compound & symmetry & case & method & remark & donor level (+/0) above E$_v$ [eV] \\
\hline
W$_3$Au$_3$Sb$_4$ & I$\bar{4}$3d & substitutional Zr on the W site & ML-r²SCAN with HSE06 band edges & further charges may be stable & 0.3 \\
Zn$_2$MoO$_4$(TeO$_3$) & P2$_1$ & substitutional Ta on the Zn site & ML-DD-RSH-CAM & further charges may be stable & 4.8 \\